Machine-learning estimates, not calculations

1. cubic calcium fluoride (CaF₂) [Fm3̄m, #225], Nᵢ–Sb_{Ca} pair: ML-HSE06 binding energy of the complex (isolated defects minus complex) for Sb_{Ca}′′′ + Nᵢ′ ⇌ (Sb_{Ca}–Nᵢ)′′′′ -0.6 eV